Estimated by a model fitted to DFT

compound	theory	remark	result
Pm-3m FeNi3(111) on P63/mmc V2GaC(0001)	ML-predicted r2SCAN+rVV10	-	work per unit area to separate the interface into two free surfaces 5.51 J m⁻²
hexagonal Tc(10-10) with a CsCl-type TmTl(111) overlayer	ML-predicted r2SCAN+rVV10	-	work per unit area to separate the interface into two free surfaces 3.32 J m⁻²
Fm-3m NaBr(100) on P43212 Y2Ge2O7(001)	ML-predicted r2SCAN+rVV10	-	work per unit area to separate the interface into two free surfaces 0.5 J m⁻²
hexagonal MoSe2(0001) with a γ′-Cu3Al(100) overlayer	ML-predicted r2SCAN+rVV10	this method failed a lab check: work of separation	work per unit area to separate the interface into two free surfaces 0.57 J m⁻²
cubic LaRu2(111) with a hexagonal Ta2GaC(0001) overlayer	ML-predicted r2SCAN+rVV10	-	work per unit area to separate the interface into two free surfaces 3.29 J m⁻²
pyrite-type RuSe2(100) with a rhombohedral Ti8C5(01-12) overlayer	ML-predicted r2SCAN+rVV10	this method failed a lab check: work of separation	work per unit area to separate the interface into two free surfaces 2.35 J m⁻²
orthorhombic CaAg(010) with a tetragonal Hf2Si(001) overlayer	ML-predicted r2SCAN+rVV10	-	work per unit area to separate the interface into two free surfaces 1.92 J m⁻²
I-42m Cu2ZnSiTe4(110) on F-43m AlAs(110)	ML-predicted r2SCAN+rVV10	-	work per unit area to separate the interface into two free surfaces 0.87 J m⁻²
cubic RuSi(100) with a bcc Na(100) overlayer	ML-predicted r2SCAN+rVV10	this method failed a lab check: work of separation	work per unit area to separate the interface into two free surfaces 1.46 J m⁻²
fcc Pb(100) with a hexagonal NbSi2(10-11) overlayer	ML-predicted r2SCAN+rVV10	-	work per unit area to separate the interface into two free surfaces 1.53 J m⁻²
Pt(111) in contact with TiAl-terminated Ti3AlN(111)	ML-predicted r2SCAN+rVV10	this method has passed no lab check, and failed one on pairs that react	reversible work per unit area to separate the interface into two free surfaces 5.85 J m⁻²
tetragonal AgGaS2(103) with an α-BiNbO4(010) overlayer	ML-predicted r2SCAN+rVV10	-	work per unit area to separate the interface into two free surfaces 0.35 J m⁻²
orthorhombic YGe3(001) with a fcc Rh(100) overlayer	ML-predicted r2SCAN+rVV10	-	work per unit area to separate the interface into two free surfaces 4.06 J m⁻²
hcp Er(10-11) with a tetragonal TaP(001) overlayer	ML-predicted r2SCAN+rVV10	-	work per unit area to separate the interface into two free surfaces 3.91 J m⁻²
cubic LaMg(110) with a δ-NbN(100) overlayer	ML-predicted r2SCAN+rVV10	-	work per unit area to separate the interface into two free surfaces 2.05 J m⁻²
tetragonal Ta2Se(001) with a C15 HfMo2(100) overlayer	ML-predicted r2SCAN+rVV10	-	work per unit area to separate the interface into two free surfaces 1.88 J m⁻²
tetragonal V8N(110) with a trigonal Ag2F(01-11) overlayer	ML-predicted r2SCAN+rVV10	-	work per unit area to separate the interface into two free surfaces 3.54 J m⁻²
cubic SnF3(100) with a cubic CdS(100) overlayer	ML-predicted r2SCAN+rVV10	-	work per unit area to separate the interface into two free surfaces 0.6 J m⁻²
B2 YAg(100) with a η′-Cu6Sn5(001) overlayer	ML-predicted r2SCAN+rVV10	-	work per unit area to separate the interface into two free surfaces 2.85 J m⁻²
tetragonal CuAl2(211) with a C49 ZrSi2(010) overlayer	ML-predicted r2SCAN+rVV10	-	work per unit area to separate the interface into two free surfaces 3.13 J m⁻²
C2/c Y2SiO5(11-1) on P21 Te2O5(100)	ML-predicted r2SCAN+rVV10	-	work per unit area to separate the interface into two free surfaces 1.48 J m⁻²
orthorhombic TiGe2(111) with a cubic YSe(100) overlayer	ML-predicted r2SCAN+rVV10	-	work per unit area to separate the interface into two free surfaces 1.39 J m⁻²
D03 LaMg3(111) with a cubic Cu3Au(110) overlayer	ML-predicted r2SCAN+rVV10	-	work per unit area to separate the interface into two free surfaces 2.92 J m⁻²
D022 NbGa3(112) with a hexagonal Ti(0001) overlayer	ML-predicted r2SCAN+rVV10	-	work per unit area to separate the interface into two free surfaces 3.91 J m⁻²